Machine-learning estimates

Q: What does ML-r2SCAN+U give for Ag3Cr4Li9F24 (#8)?
A: The gap slope with pressure is 1 meV/GPa.